crystal & symmetry & system & functional & remark & result \\
\hline
CaTc on top of amorphous ZrO$_{2}$ & - & - & ML-r2SCAN & a learned potential made the glass & unrelaxed work of separation 3.1 J/m^2 \\
amorphous Tb0.9Ti0.1O1.13N0.28 on GaN & - & - & ML-r2SCAN with hybrid band edges & a learned potential made the glass; this method failed a lab check; 4f levels left out & conduction band offset (CBO, barrier for electrons) 1.2 eV \\
Pd$_{2}$Ga$_{5}$(10$\bar{1}$0) & P6$_{3}$/mmc & - & ML-r2SCAN & - & workfunction 4.4 eV \\
HfTi$_{2}$O$_{3}$ & P$\bar{6}$2m & - & ML-HSE06 & - & estimated band gap 0.0 eV \\
ordered Zn$_{2}$Sn$_{0.125}$Ge$_{0.875}$O$_{5}$ & Cm & - & ML-r2SCAN & - & B$_{0}$ 99 GPa \\
PdZr$_{2}$Bi$_{3}$(001) & Cmcm & - & ML-r2SCAN & - & DFT-r2SCAN adsorption energy of atomic hydrogen -0.4 eV \\
Li3AlF6 & Pna21 & Ni on Al's site & ML-HSE06 & further charges may be stable & (0/-) level relative to the valence band maximum 3.2 eV \\
BaY$_{2}$O$_{4}$ & Pnma & Ba_Y + Y_Ba antisite pair, charge: 0 & ML-r2SCAN & - & site-exchange energy for two neighboring atoms 2.2 eV \\
Ag(111)/1L-ZrS$_{2}$ & - & - & ML-r2SCAN+rVV10 with HSE06 band edges & this method failed a lab check & φ$_{Bn}$ 0.3 eV \\
amorphous Ta0.8Sn0.2O2.4 on InAlAs2 & - & - & ML-r2SCAN with hybrid band edges & a learned potential made the glass; this method failed a lab check & conduction band offset (CBO, barrier for electrons) 0.9 eV \\
a-Si$_{0.34}$As$_{0.12}$Te$_{0.54}$ & - & - & ML-r2SCAN+rVV10 & a learned potential made the glass & mass per unit volume 4.4 g/cc \\
ScAl$_{3}$(100) (Pm$\bar{3}$m)/SnF$_{3}$(100) (Fm$\bar{3}$m) interface & - & - & ML-r2SCAN+rVV10 with HSE06 band edges & this method failed a lab check & φ$_{Bn}$ 0.8 eV \\
Mg$_{8}$VO$_{9}$(110) & I4/mmm & - & ML-r2SCAN & - & surface energy γ 1.2 J/m^2 \\
Y$_{2}$Ag$_{4}$Zn$_{3}$(100) & Fmmm & - & an ML model of the study of adsorption in HSE06+D4 (starting from r2SCAN's structures) & - & energy of adsorption of nitrogen from D4-corrected HSE06 -1.6 eV \\
Hf$_{2}$SiN$_{4}$ & Pnma & Te$_\text{N}$ defect & ML-HSE06 & further charges may be stable & (0/-) level relative to the valence band maximum 2.8 eV \\
BaLa$_{4}$Pd & C2/c & - & ML-r2SCAN & - & B$_{0}$ 22 GPa \\
Nd$_{2}$IrAg & P2$_{1}$/m & Nd_Ir + Ir_Nd antisite pair, charge: 0 & ML-r2SCAN & - & site-exchange energy for two neighboring atoms 3.3 eV \\
Th$_{5}$Np$_{3}$S$_{8}$(02$\bar{2}$1) & R$\bar{3}$m & - & an ML model of the study of adsorption in HSE06+D4 (starting from r2SCAN+rVV10's structures) & - & energy of adsorption of sulfur from D4-corrected HSE06 -2.8 eV \\
MnO & Fm-3m & Mn migration by the vacancy mechanism, charge: 2, path: the easiest & ML-r2SCAN on a learned potential's paths & - & migration energy barrier 0.9 eV \\
TiSnSe$_{4}$(10$\bar{1}$) & P2/m & - & ML-r2SCAN+rVV10 & - & workfunction 5.8 eV \\
RuAl contact on Ge(100) & - & - & ML-r2SCAN with HSE06 band edges & this method failed a lab check & φ$_{Bn}$ 0.7 eV \\
Li$_{3}$GdS$_{3}$ & P$\bar{3}$1m & - & ML-HSE06 with spin-orbit coupling where it matters, averaged at 300 K, over all directions & - & avg. m$_{h}$* at the HSE06 level 1.0 m_0 \\
WON & Pc & - & ML-r2SCANh & - & electronic dielectric constant 13 \\
YScIr & P-62m & (11-21) surface & ML-r2SCAN & - & workfunction 3.3 eV \\
a-Mg$_{0.28}$Te$_{0.72}$ & - & - & ML-r2SCAN+rVV10 & a learned potential made the glass & formation energy per atom -0.4 eV atom⁻¹ \\
ZrO$_{2}$(11$\bar{1}$) (P2$_{1}$/c) deposited on SrCaGe(001) (Pnma) & - & - & ML-r2SCAN+rVV10 with HSE06 band edges & - & valence-band offset (ZrO$_{2}$ minus SrCaGe) -4.4 eV \\
Ba0.5Ca0.5TiO3/K0.5Na0.5TaO3 on NdGaO3(001) & - & - & an ML model of a dielectric-dependent hybrid + spin-orbit coupling & this method failed a lab check & valence-band offset (Ba$_{0.5}$Ca$_{0.5}$TiO$_{3}$ minus K$_{0.5}$Na$_{0.5}$TaO$_{3}$) 0.5 eV \\
solid solution of gallium in copper at a temperature of 700 K & - & - & ML-r2SCAN & - & free energy of solute segregation to grain boundaries -0.2 eV \\
Ca & Im-3m & dilute Pd solute & ML-r2SCAN & - & solution enthalpy referenced to the pure solute element -0.8 eV \\
Cu$_{2}$MgO$_{4}$(110) & Pbcm & from the bulk band edges & ML-HSE06 & - & ionisation energy 8.2 eV \\
a-Te$_{0.4}$Bi$_{0.3}$Al$_{0.22}$Ti$_{0.08}$O$_{1.74}$ & - & - & ML-r2SCAN with HSE06's shift & a learned potential made the glass; this method failed a lab check & estimated E$_{g}$ (Tauc) 3.7 eV \\
Ca$_{6}$Ta$_{17}$SO$_{36}$ & P1 & - & ML-r2SCAN+U & - & G-modulus 62 GPa \\